ML estimates for known or invented materials

Formula  Method  ρ_mass [g/cm³]
amorphous Si46Sc43Al11 oxide  an ML model of a learned potential  2.92
amorphous As89Sr11 oxide  an ML model of a learned potential  3.70
amorphous germanium-arsenic-sulfur (14 at.% Ge, 23 at.% As and 63 at.% S)  an ML model of a learned potential  2.72
amorphous Al-Ta-Si-O (cation ratio Al:Ta:Si = 38:35:27)  an ML model of a learned potential  4.31
amorphous germanium-arsenic-tellurium (27 at.% Ge, 9 at.% As and 64 at.% Te)  an ML model of a learned potential  5.27
amorphous gallium-silicon-tellurium-selenium (48 at.% Ga, 7 at.% Si, 27 at.% Te and 18 at.% Se)  an ML model of a learned potential  4.75
amorphous Si-La-Y-O (cation ratio Si:La:Y = 71:24:5)  an ML model of a learned potential  3.40
amorphous silicon-arsenic-selenium (39 at.% Si, 10 at.% As and 51 at.% Se)  an ML model of a learned potential  3.25
amorphous Mg-Al-Si-Ti-O (cation ratio Mg:Al:Si:Ti = 66:23:7:4)  an ML model of a learned potential  2.93
amorphous Al-Si-Sc-O (cation ratio Al:Si:Sc = 56:28:16)  an ML model of a learned potential  2.83
amorphous silicon-arsenic-antimony-tellurium-selenium (12 at.% Si, 43 at.% As, 8 at.% Sb, 19 at.% Te and 18 at.% Se)  an ML model of a learned potential  4.54
amorphous Si30.1Ti2.8Ta1.7O56.3N9.2  an ML model of a learned potential  2.67
amorphous arsenic-tellurium-selenium (35 at.% As, 6 at.% Te and 59 at.% Se)  an ML model of a learned potential  4.35
amorphous Si22.9Sc17.3O35.9N23.9  an ML model of a learned potential  3.19
amorphous Si-doped SrO (22 cation % Si)  an ML model of a learned potential  4.11
amorphous gallium-germanium-selenium (36 at.% Ga, 20 at.% Ge and 44 at.% Se)  an ML model of a learned potential  4.70